compound & symmetry & method & result \\
\hline
KAs2PPd8Au & Pmn21 & ML-r2SCAN & plasma frequency ωp 2.9 eV \\
tetragonal LiLu4Ni3 & I4/mmm & ML-r2SCAN, from the Fermi surface & mean plasma energy ħω_p 4.4 eV \\
rhombohedral Ba9ZrTi2Be2Mo & R-3m & ML-r2SCAN & plasma frequency ωp 1.5 eV \\
monoclinic Ti8Al6SnN4 & C2/m & ML-r2SCAN & plasma energy ħω_p (r2SCAN) 2.8 eV \\
hexagonal ScCu6Fe4 & P-6m2 & ML-r2SCAN & plasma frequency ωp 3.9 eV \\
tetragonal PdRhAgAu & P4mm & ML-r2SCAN & plasma frequency ωp 5.5 eV \\
orthorhombic Ti2Nb2N3 & Pmma & ML-r2SCAN & plasma frequency ωp 3.9 eV \\
tetragonal V17Cr12W7 & P4/mmm & ML-r2SCAN & plasma frequency ωp 4.9 eV \\
hexagonal Hf3PtCu2Zn3 & P-62m & ML-r2SCAN & plasma frequency ωp 3.6 eV \\
tetragonal ScHf2Ga3 & P4/mmm & ML-r2SCAN & plasma frequency ωp 4.3 eV \\
monoclinic Ca3CuAg3 & C2/m & ML-r2SCAN & plasma frequency ωp 4.0 eV \\
MoLuGa & I4mm & ML-r2SCAN & plasma frequency ωp 3.5 eV \\
orthorhombic Sc4MnAlCo10H4 & Pmm2 & ML-r2SCAN & plasma frequency ωp 2.1 eV \\
orthorhombic Pd6GeSn2 & Immm & ML-r2SCAN & plasma frequency ωp 4.8 eV \\
tetragonal Sc3HfHg2 & P4/mmm & ML-r2SCAN & plasma frequency ωp 3.4 eV \\
orthorhombic Pm6CdIn5 & Immm & ML-r2SCAN & plasma frequency ωp 2.8 eV \\
HfTa2Zn3 & Cmmm & ML-r2SCAN & plasma frequency ωp 3.9 eV \\
tetragonal Ti12CuIn3 & P4/mmm & ML-r2SCAN & plasma frequency ωp 2.0 eV \\
YCoPdGe2 & I-4m2 & ML-r2SCAN & plasma frequency ωp 3.5 eV \\
tetragonal NiRh2Zn4 & I4/mmm & ML-r2SCAN & plasma frequency ωp 4.3 eV \\
orthorhombic SrSbP & Amm2 & ML-r2SCAN+rVV10 & plasma frequency ωp 4.2 eV \\
Y2RuIrGa4 & Amm2 & ML-r2SCAN & plasma frequency ωp 4.0 eV \\
trigonal PdNb2S4 & P3m1 & ML-r2SCAN+rVV10 & plasma frequency ωp 1.8 eV \\
orthorhombic Ni5Ge2Sb2 & Cmce & ML-r2SCAN & plasma frequency ωp 3.6 eV \\